Within ML-r2SCAN+U, Li2Mn5F12 in P21/c is found to have an estimated band-gap energy of 3.78 eV. orthorhombic KCdVO4 in No. 63 was studied in ML-r2SCANh, where its estimated band-gap energy equals 4.46 eV.